These calculated values have been blurred a little, so none is exact.

For Sn substituting for Ga or In at the In<sub>0.5</sub>Ga<sub>0.5</sub>P/GaAs(001) interface (2D concentration of 0.78×10¹⁴ atoms per cm²), the approximate r2SCAN meta-GGA segregation energy (from the interior of In0.5Ga0.5P) is -0.17 eV.
The approximate r2SCAN meta-GGA number for the segregation energy (from the interior of Si) of Pb in place of Ge or Si at the interface of Si0.75Ge0.25 on Si(001) (0.84×10¹⁴ per cm²) (remark: the alloy is an ordered stand-in) is about -0.01 eV.
Method: approximate HSE06 hybrid DFT; property: segregation energy (from the interior of Si0.5Ge0.5); structure: the sodium interstitial defect at the interface formed by Si<sub>0.5</sub>Ge<sub>0.5</sub> on the (110) face of silicon (2D concentration of 1.19×10¹⁴ atoms per cm²) (remark: the alloy is an ordered stand-in); value: about 0.0 eV.
With exchange and correlation described by approximate HSE06 hybrid DFT, the segregation energy (from the interior of Ge) for the sodium interstitial defect at the interface formed by GaAs on the (001) face of germanium (2D concentration of 1.55×10¹⁴ atoms per cm²) is about -0.02 eV.
The approximate r2SCAN meta-GGA functional places the segregation energy (from the interior of In0.5Ga0.5P) for Si substituting for Ga or In at the In<sub>0.5</sub>Ga<sub>0.5</sub>P/GaAs(001) interface (2D concentration of 0.78×10¹⁴ atoms per cm²) at -0.04 eV.
The short answer is that the approximate HSE06 hybrid DFT segregation energy (from the interior of Al0.5Ga0.5As) for Si substituting for Al or Ga at the Al<sub>0.5</sub>Ga<sub>0.5</sub>As/GaAs(001) interface (2D concentration of 1.56×10¹⁴ atoms per cm²) is 0.08 eV.
Approximate HSE06 hybrid DFT segregation energy (from the interior of GaN) for Mg substituting for Al or Ga at the Al<sub>0.25</sub>Ga<sub>0.75</sub>N/GaN(0001) interface (2D concentration of 2.85×10¹⁴ atoms per cm²): 0.02 eV.
When antimony occupying the phosphorus site at the boundary between the In<sub>0.5</sub>Al<sub>0.5</sub>P layer and the underlying In<sub>0.5</sub>Ga<sub>0.5</sub>P(001) (2D concentration of 1.55×10¹⁴ atoms per cm²) is treated with approximate r2SCAN meta-GGA, the segregation energy (from the interior of In0.5Al0.5P) is -0.2 eV.
The approximate r2SCAN meta-GGA segregation energy (from the interior of Si0.75Ge0.25) for Bi in place of Ge or Si at the interface of Si0.75Ge0.25 on Si(110) (0.6×10¹⁴ per cm²) (remark: the alloy is an ordered stand-in) is 0.0 eV.
Note that the approximate r2SCAN meta-GGA segregation energy (from the interior of GaN) for arsenic occupying the nitrogen site at the boundary between the In<sub>0.25</sub>Ga<sub>0.75</sub>N layer and the underlying GaN(0001) (2D concentration of 2.85×10¹⁴ atoms per cm²) is about -0.5 eV.
Turning to antimony occupying the arsenic site at the boundary between the Al<sub>0.25</sub>Ga<sub>0.75</sub>As layer and the underlying GaAs(001) (2D concentration of 0.78×10¹⁴ atoms per cm²), the approximate r2SCAN meta-GGA segregation energy (from the interior of Al0.25Ga0.75As) amounts to -0.06 eV.
